Estimates from a network trained on simulations for possibly hypothetical materials (not first-principles results)

## Ca5PoTe4(110) surface in #87
ML-r2SCAN+rVV10 results
valence band maximum below the vacuum level: 4.54 eV

## Lu2Sn2O7(110) [Fd-3m]/Ba3As14(010) [P21/c]
ML-r2SCAN+rVV10 with HSE06 band edges results
valence band step from Ba3As14 to Lu2Sn2O7: -2.33 eV

## Hf2Ga on GaN(10-10)
ML-r²SCAN results
interfacial energy: -0.79 J/m^2

## amorphous Ag39Si14As12S35
ML-r2SCAN with HSE06's shift results
remark: a learned potential made the glass; this method failed a lab check
estimated optical gap E_opt from Tauc extrapolation: 1.32 eV

## Ag2SnF8 in #14
ML-r²SCAN results
estimated band-gap energy: 1.17 eV

## LiF(100) [Fm-3m] on PbZrO3(001) [Pbam]
ML-r2SCAN+rVV10 results
remark: this method failed a lab check
interfacial work of separation: 1.03 J/m^2

## amorphous As27Si17Te56
an ML model of a learned potential results
density: 4.77 g/cm3

## TiRuIrGa in P-1
ML-r²SCAN results
bulk elastic modulus: 244 GPa